# Estimates from a network trained on simulations for real and hypothetical materials

- amorphous 50.9Al2O3–21.6Y2O3–27.6HfO2 (mol%): ML-r2SCAN+rVV10 (remark: a learned potential made the glass) E_form -3.49 eV per atom
- amorphous Ca47Ti37W16: ML-DFT-r2SCAN (remark: a learned potential made the glass) E_form 0.31 eV per atom
- amorphous 66.3HfO2–30.1ZrO2–3.6Y2O3 (mol%): ML-r2SCAN+rVV10 (remark: a learned potential made the glass) E_form -3.73 eV per atom
- a-In16Sr12Si72: ML-r2SCAN+rVV10 (remark: a learned potential made the glass) E_form -0.02 eV per atom
- amorphous 31.6In2O3–55.3ZnO–13.2SnO2 (mol%): ML-r2SCAN+rVV10 (remark: a learned potential made the glass) E_form -1.69 eV per atom
- a-Fe44Sb14As13Se29: ML-r2SCAN+rVV10 (remark: a learned potential made the glass) E_form -0.07 eV per atom
- amorphous 41TiO2–34ZrO2–25SiO2 (mol%): ML-r2SCAN+rVV10 (remark: a learned potential made the glass) E_form -3.32 eV per atom
- a-Zr29Se71: ML-r2SCAN+rVV10 (remark: a learned potential made the glass) E_form -1.13 eV per atom
- a-Al0.83Hf0.17O0.965N0.413: ML-r2SCAN+rVV10 (remark: a learned potential made the glass) E_form -2.69 eV per atom
- amorphous Zr82Bi18 oxide: ML-r2SCAN+rVV10 (remark: a learned potential made the glass) E_form -3.30 eV per atom
- amorphous 43.2ZrO2–32.4TiO2–8.1La2O3–16.2HfO2 (mol%): ML-r2SCAN+rVV10 (remark: a learned potential made the glass) E_form -3.61 eV per atom
- a-H88N12 (2.555 g/cc): ML-r2SCAN+rVV10 (remark: a learned potential made the glass) E_form -0.04 eV per atom